Zr4BC2 (P6/mmm); ML-DFT-r2SCAN; estimated bandgap: 0.0 eV
amorphous SiO<sub>2</sub>–Zn<sub>3</sub>W interface; ML-DFT-r2SCAN (remark: a learned potential made the glass; this method failed a lab check); effective gate work function φ<sub>m</sub>,eff: 4.0 eV
tetragonal TlInTe<sub>2</sub>(110)/antifluorite K<sub>2</sub>Te(110) heterojunction; ML-r2SCAN+rVV10 with HSE06 band edges; valence band lineup (TlInTe<sub>2</sub> measured from K<sub>2</sub>Te): 0.6 eV
CdSnP<sub>2</sub> (#122), Cd and Sn on each other's sites, charge: 0; ML-DFT-r2SCAN; E<sub>f</sub> (close antisite pair): 1.0 eV
ZnInAlS4 (I-4), (100) surface; ML-r2SCAN+rVV10; ionization energy: 6.7 eV
Ag3TaS4 (P-43m), N on S's site, in the growth that favours it most; ML-r2SCAN+rVV10 with HSE06 band edges (remark: further charges may be stable); midgap formation energy: 2.9 eV
Bi3SSe2 (R-3m); ML-DFT-HSE06; estimated bandgap: 0.0 eV
Ga<sub>2</sub>Te<sub>3</sub> (#9); ML-r2SCAN and r2SCAN+rVV10; static k value: 13
Nb<sub>4</sub>ZnC<sub>3</sub>(10-12) slab (#194); ML-DFT-PBEsol; electron work function: 3.7 eV
Y<sub>2</sub>Ga<sub>5</sub> (#72); ML-DFT-r2SCAN; Drude plasma frequency: 3.8 eV
amorphous HfSiO<sub>4</sub>–crystalline CoAlN<sub>2</sub> interface; ML-DFT-r2SCAN (remark: a learned potential made the glass); work of adhesion W<sub>ad</sub> for rigid separation: 1.6 J m-2
LaCu<sub>2</sub>–AlGaN<sub>2</sub>(0001) interface; ML-r2SCAN with HSE06 band edges (remark: this method failed a lab check); electron Schottky barrier: 1.1 eV
amorphous ZrO<sub>2</sub>–NbZr interface; ML-DFT-r2SCAN (remark: a learned potential made the glass); work of adhesion W<sub>ad</sub> for rigid separation: 3.9 J m-2
hexagonal CuScO<sub>2</sub>(11-20) on top of tetragonal Zn<sub>3</sub>P<sub>2</sub>(100), fit 2; ML-r2SCAN+rVV10 (remark: this method failed a lab check); work of separation: 1.0 J m-2
amorphous As30Ge27Ga30Se13; ML-r2SCAN+D3 (remark: a learned potential made the glass); formation energy per atom: -0.2 eV/atom
Ir(001)/YAlO<sub>3</sub>(010) stack; ML-r2SCAN+rVV10 (remark: this method failed a lab check); work of separation: 2.3 J m-2